{"formula": "As32Sb22Se46 glass", "xc": "ML-r2SCAN+rVV10", "remark": "a learned potential made the glass", "Young's modulus [GPa]": 18.8}
{"formula": "N14Ge86 glass", "xc": "ML-r2SCAN+rVV10", "remark": "a learned potential made the glass", "Young's modulus [GPa]": 79}
{"formula": "amorphous In60Sn23S17 oxide", "xc": "ML-r2SCAN+rVV10", "remark": "a learned potential made the glass", "Young's modulus [GPa]": 97}
{"formula": "56.2GeO2–35.7SiO2–8.1Al2O3 glass (mol%)", "xc": "ML-r2SCAN+rVV10", "remark": "a learned potential made the glass", "Young's modulus [GPa]": 56}
{"formula": "60SiO2–17.6La2O3–22.4BaO glass (mol%)", "xc": "ML-r2SCAN+rVV10", "remark": "a learned potential made the glass", "Young's modulus [GPa]": 65}
{"formula": "78.4HfO2–17Ta2O5–4.7SiO2 glass (mol%)", "xc": "ML-r2SCAN+rVV10", "remark": "a learned potential made the glass", "Young's modulus [GPa]": 129}
{"formula": "58.2SnO2–39.8ZnO–2Bi2O3 glass (mol%)", "xc": "ML-r2SCAN+rVV10", "remark": "a learned potential made the glass", "Young's modulus [GPa]": 115}
{"formula": "78ZnO–22ZrO2 glass (mol%)", "xc": "ML-r2SCAN+rVV10", "remark": "a learned potential made the glass", "Young's modulus [GPa]": 99}
{"formula": "Ga83H17 glass (2.391 g/cm3)", "xc": "ML-r2SCAN+rVV10", "remark": "a learned potential made the glass", "Young's modulus [GPa]": 93}
{"formula": "91.3ZnO–8.7Sc2O3 glass (mol%)", "xc": "ML-r2SCAN+rVV10", "remark": "a learned potential made the glass", "Young's modulus [GPa]": 94}
{"formula": "Si0.94Ge0.06O1.381N0.413 glass", "xc": "ML-r2SCAN+rVV10", "remark": "a learned potential made the glass", "Young's modulus [GPa]": 100}
{"formula": "W27Hf35Ni38 glass", "xc": "ML-DFT (r2SCAN)", "remark": "a learned potential made the glass; the modulus is about 15% above a fully relaxed glass's", "Young's modulus [GPa]": 130}